MgO, Mn on the Mg site
functional: ML-PBE0
remark: further charges may be stable
transition level above valence band (+1/0): 2.99 eV